Machine-learning estimates, not calculations

compound  functional  remark  work of separation [J/m²]
Fm-3m NaBr(100) on F-43m GaN(100)  estimated r2SCAN+rVV10  -  0.58
rutile RuO2(110)/rhombohedral MgPSe3(0001) junction  estimated r2SCAN+rVV10  this method failed a lab check: work of separation  0.45
hexagonal Re(10-10)/L12 ThRh3(100) junction  estimated r2SCAN+rVV10  -  5.14
cubic RuAl(100)/cubic Ca(100) junction  estimated r2SCAN+rVV10  -  2.86
cubic CsBr(100)/cubic GaSb(100) junction  estimated r2SCAN+rVV10  -  0.63
Cmce Ba2PdF6(100) on P4/nmm BiOI(001)  estimated r2SCAN+rVV10  -  0.12
P63/mmc PdTe(0001) on C2/m Hf2Te(100)  estimated r2SCAN+rVV10  -  1.93
hexagonal VB2(10-11)/α-Pt2Si(100) junction  estimated r2SCAN+rVV10  -  2.88
bcc Nb(110)/spinel Mg2GeO4(110) junction  estimated r2SCAN+rVV10  this method failed a lab check: work of separation  2.82
L12 Ni3Si(111)/rhombohedral Al2O3(0001) junction  estimated r2SCAN+rVV10  this method failed a lab check: work of separation  1.31
tetragonal ZnGeAs2(100)/tetragonal SrMoO4(001) junction  estimated r2SCAN+rVV10  -  0.73
tetragonal MoSi2(101)/cubic NaF(100) junction  estimated r2SCAN+rVV10  this method failed a lab check: work of separation  0.48